Output of a DFT surrogate for real and hypothetical materials (not simulated directly):

1. V3Pt on AlGaSb2(001): ML-r²SCAN with HSE06 band edges (remark: this method failed a lab check) E_c − E_F at the interface 0.59 eV
2. MnNi5Ga4 (R-3m): ML-r²SCAN, from the Fermi surface average plasma frequency 5.62 eV
3. tetragonal germanium(IV) oxide (#142), Zn_Ge defect: ML-r²SCAN+rVV10 with HSE06 band edges (remark: further charges may be stable) (0/1-) charge transition level above the VBM 1.54 eV
4. Mg2O7 (C2/m): ML-r²SCAN compression modulus 39.7 GPa
5. orthorhombic Sc₃Nb₄BiO₁₆ (#71), Nbᵢ defect: ML-HSE (remark: further charges may be stable) (1+/0) charge transition level above the VBM 3.35 eV
6. rhombohedral Sc₄Pd₃Ge (#166), one palladium and one scandium atom with their lattice sites swapped, charge: 0: ML-r²SCAN formation energy of a close antisite pair 1.45 eV
7. monoclinic Ag₂Al₂TeS₃ (#5), N_S defect, at the chemical potential limit most favorable to the defect: ML-r²SCAN with HSE06 band edges (remark: further charges may be stable) defect formation energy at mid-gap 2.09 eV
8. tetragonal Ag₆SiO₄(SO₄) (#141), V_O× defect, O-rich conditions: ML-r²SCAN defect formation energy 2.44 eV